Sb2Se3 homobilayer / ML-r2SCAN+rVV10 (remark: this method failed a lab check) / work of separation 0.30 J/m²